formula, symmetry, system, theory, remark, result
cubic NaCl (table salt), "Fm3̄m, no. 225", -, ML-DFT (r2SCAN), -, formation energy -2.12 eV/atom
orthorhombic Cd₂MgS₃, "Cmc2₁, no. 36", bromine on the sulfur site, ML-hybrid DFT (HSE06), further charges may be stable, transition level above valence band (0/-1) 3.07 eV
amorphous Ti₆₄B₂₂Hf₁₄, -, -, ML-DFT (r2SCAN), a learned potential made the glass, formation energy -0.15 eV/atom
amorphous Ge₃₀Si₃₀Se₂₄S₁₆, -, -, ML-r2SCAN with HSE06's shift, a learned potential made the glass; this method failed a lab check, estimated Tauc gap 1.15 eV